The following values are all machine-learning estimates of the named functional's results, rather than calculations or measurements. Some random noise has been added.

In this work, the defect-pair binding energy (all species neutral, positive for attraction) for In on the Zr sublattice paired with F at an interstitial site at nearest-neighbour distance in ZrSiO4 (I41/amd) at the ML-predicted HSE06 level is 0.5 eV.
For the binding energy (cost of moving the two defects far apart, all species neutral) of rutile TiO2 containing substitutional P on the Ti site and Zn on the Ti sublattice as nearest neighbours, ML-predicted HSE06 yields about 3.5 eV.
ML-predicted HSE06 puts the defect-pair binding energy for an interstitial Pt atom captured by the V_S defect in bulk 2H-MoS2 (remark: all defects neutral) at about 2.49 eV.
The ML-predicted HSE06 prediction for the association energy (energy released on pairing, with all species neutral) of a single Te atom replacing C in the first coordination shell of interstitial Zn in SiC (F-43m) is -0.7 eV.
The ML-predicted HSE06 pair dissociation energy (energy needed to split the neutral pair into isolated neutral defects) for a complex of the vanadium interstitial and interstitial Cr at nearest-neighbour separation in ZrSiO4 is about 0.8 eV.
For Br at a site normally held by O and a vacant Zr site side by side in zircon, ZrSiO4 (remark: all defects neutral), ML-predicted HSE06 gives the pairwise binding energy as about 8.5 eV.
For reference, the ML-predicted HSE06 binding energy (neutral pair relative to its separate neutral parts, positive if bound) for Sr substituting for Ga in the first coordination shell of one Nb atom in an interstitial position in wurtzite GaN is 4.2 eV.
